Throughout this document, values are a machine-learned model's estimates of what the named functional would produce, not calculations or measurements. Some random noise has been added.

For reference, the ML-r2SCAN segregation energy (energy change on moving the dopant from inside the semiconductor to its most stable interface site) for a substitutional Ga atom at the interface of Ge(001) with an overlayer of VB (remark: an idealized interface) is -0.80 eV.
When interstitial Cr at an interface site in the ScGe/Si(001) stack (remark: an idealized interface) is treated with ML-r2SCAN, the best-site segregation energy is -2.1 eV.
Modelling an interface between Hf2Cu (relaxed from COD 1524980) and Si(001) containing the Se_Si substitutional defect (remark: an idealized interface) with ML-r2SCAN, one finds that the dopant segregation energy is -3.2 eV.
The dopant segregation energy (positive if the dopant prefers the semiconductor interior to every interface site) obtained with ML-r2SCAN for the Nb_i defect at an interface site in the Sr/Si(111) stack (remark: an idealized interface) is -1.02 eV.
Next is Cu3Se2 on Si(110) with one Zr atom in an interstitial position at the interface (remark: an idealized interface), where ML-r2SCAN puts the segregation energy (dopant energy at the best interface site minus that inside the semiconductor) at -4.2 eV.
In ML-r2SCAN, the segregation energy per atom (most stable interface position minus a position inside the semiconductor) associated with an extra Pd atom between lattice sites placed at the Ta-on-Si(110) interface (remark: an idealized interface) is -2.18 eV.
Density functional theory with ML-r2SCAN puts the solute segregation energy (energy with the dopant at its preferred interface site less that with it in the semiconductor) for substitutional Bi on the Si site at an interface site in the PdGa5/Si(001) stack (remark: an idealized interface) at -1.12 eV.
